Machine-learning estimates, not calculations

Calculations on BaCl2 (100) (Pnma) covered by Fe (100) (Im-3m) with ML-estimated r2SCAN+rVV10 (remark: this method failed a lab check: work of separation) yield a work of separation per unit area of 0.53 J/m2.